Estimates for ideal, clean interfaces

film of cubic ZnS (111)B on CuPN2 (100) | ML-predicted r2SCAN+rVV10 | interface separation energy: 1.5 J/m2
film of Cu6Sn5 (001) on Co2Si (101) | ML-predicted r2SCAN+rVV10 | interface separation energy: 3 J/m2